At the ML-r2SCAN+rVV10 with HSE06 band edges level, a Pb(001)/rock salt-type LiCl(001) stack shows an n-type Schottky barrier height of 3.71 eV. According to ML-r2SCAN+rVV10 with HSE06 band edges, a Ti(0001)/zircon-type ZrSiO4(101) stack has an n-type Schottky barrier height of 1.78 eV. According to ML-r2SCAN+rVV10 with HSE06 band edges, Al(001) on Sr-ended SrHfO3(010) (orthorhombic perovskite structure) has an n-type Schottky barrier height of 1.44 eV. At the ML-r2SCAN+rVV10 with HSE06 band edges level, a Ni(001)/B-type pentoxide-type Ta2O5(111) stack shows an n-type Schottky barrier height of 1.11 eV. At the ML-r2SCAN+rVV10 with HSE06 band edges level, a Mo(110)/rock salt-type MgO(001) stack shows an n-type Schottky barrier height of 3.05 eV. According to ML-r2SCAN+rVV10 with HSE06 band edges, a RuAl(110)/orthorhombic perovskite-type LaScO3(100) stack has an n-type Schottky barrier height of 2.31 eV. At the ML-r2SCAN+rVV10 with HSE06 band edges level, an Ir(001)/Mg-terminated cubic perovskite-type KMgF3(001) stack shows an n-type Schottky barrier height of 5.37 eV. According to ML-r2SCAN+rVV10 with HSE06 band edges, Sn(100) on PbO(001) (litharge structure) has an n-type Schottky barrier height of 1.00 eV. According to ML-r2SCAN+rVV10 with HSE06 band edges, Hf(0001) on Si3N4(0001) (β-silicon nitride structure) has an n-type Schottky barrier height of 3.32 eV. At the ML-r2SCAN+rVV10 with HSE06 band edges level, an Os(0001)/wolframite-type InTaO4(010) stack shows an n-type Schottky barrier height of 1.75 eV. At the ML-r2SCAN+rVV10 with HSE06 band edges level, a Ru(0001)/B-type pentoxide-type Ta2O5(110) stack shows an n-type Schottky barrier height of 1.81 eV. According to ML-r2SCAN+rVV10 with HSE06 band edges, a Na(110)/ZrO2(001) (tetragonal zirconia type) stack has an n-type Schottky barrier height of 0.57 eV. According to ML-r2SCAN+rVV10 with HSE06 band edges, a Cu(111)/Sn-terminated orthorhombic perovskite-type CaSnO3(010) stack has an n-type Schottky barrier height of 1.44 eV. At the ML-r2SCAN+rVV10 with HSE06 band edges level, a CuZn(110)/Mg-terminated cubic perovskite-type KMgF3(001) stack shows an n-type Schottky barrier height of 4.78 eV. According to ML-r2SCAN+rVV10 with HSE06 band edges, Ir(111) on YF3(001) (β-YF3 structure) has an n-type Schottky barrier height of 5.06 eV. According to ML-r2SCAN+rVV10 with HSE06 band edges, Au(001) on Li2SiO3(100) (lithium metasilicate structure) has an n-type Schottky barrier height of 4.26 eV. At the ML-r2SCAN+rVV10 with HSE06 band edges level, Ru(0001) on SrSnO3(001) (orthorhombic perovskite structure) shows an n-type Schottky barrier height of 0.33 eV. According to ML-r2SCAN+rVV10 with HSE06 band edges, an Ag(001)/scheelite-type BaWO4(101) stack has an n-type Schottky barrier height of 2.66 eV. According to ML-r2SCAN+rVV10 with HSE06 band edges, a Pt(001)/orthorhombic perovskite-type LaGaO3(010) stack has an n-type Schottky barrier height of 3.30 eV. According to ML-r2SCAN+rVV10 with HSE06 band edges, a Pt(001)/olivine-type BeAl2O4(100) stack has an n-type Schottky barrier height of 5.72 eV. At the ML-r2SCAN+rVV10 with HSE06 band edges level, V(110) on WO3(−101) (monoclinic tungsten trioxide structure) shows an n-type Schottky barrier height of -0.10 eV. According to ML-r2SCAN+rVV10 with HSE06 band edges, Ag(001) on YAlO3(001) (orthorhombic perovskite structure) has an n-type Schottky barrier height of 3.55 eV. According to ML-r2SCAN+rVV10 with HSE06 band edges, an Au(111)/bixbyite-type Y2O3(110) stack has an n-type Schottky barrier height of 3.31 eV. According to ML-r2SCAN+rVV10 with HSE06 band edges, an Ir(001)/antifluorite-type Li2O(110) stack has an n-type Schottky barrier height of 3.75 eV. At the ML-r2SCAN+rVV10 with HSE06 band edges level, a RuAl(110)/rutile-type MgF2(101) stack shows an n-type Schottky barrier height of 3.16 eV. According to ML-r2SCAN+rVV10 with HSE06 band edges, a Ti(0001)/rock salt-type CaO(110) stack has an n-type Schottky barrier height of 1.14 eV. At the ML-r2SCAN+rVV10 with HSE06 band edges level, an AgMg(110)/fluorite-type CaF2(110) stack shows an n-type Schottky barrier height of 2.64 eV. According to ML-r2SCAN+rVV10 with HSE06 band edges, an Y(0001)/orthorhombic perovskite-type SrHfO3(001) stack has an n-type Schottky barrier height of 0.88 eV. According to ML-r2SCAN+rVV10 with HSE06 band edges, a Sc(0001)/rock salt-type MgO(110) stack has an n-type Schottky barrier height of 2.01 eV. According to ML-r2SCAN+rVV10 with HSE06 band edges, a Pt3Sn(111)/fluorite-type ThO2(111) stack has an n-type Schottky barrier height of 3.14 eV. According to ML-r2SCAN+rVV10 with HSE06 band edges, Ir(001) on KCl(001) (rock salt structure) has an n-type Schottky barrier height of 3.19 eV. According to ML-r2SCAN+rVV10 with HSE06 band edges, a Pt(111)/bixbyite-type Y2O3(110) stack has an n-type Schottky barrier height of 3.10 eV.